{"compound": "amorphous silicon lanthanum strontium oxynitride (Si0.62La0.29Sr0.09O1.35N0.277)", "method": "an ML model of a learned potential", "ρ [g/cm^3]": 4.0}
{"compound": "a-Si0.46La0.27Al0.27O1.73", "method": "an ML model of a learned potential", "ρ [g/cm^3]": 3.6}
{"compound": "amorphous Ge63Te18Se19", "method": "an ML model of a learned potential", "ρ [g/cm^3]": 5.0}
{"compound": "amorphous Si51Sr38Ta11 oxide", "method": "an ML model of a learned potential", "ρ [g/cm^3]": 3.9}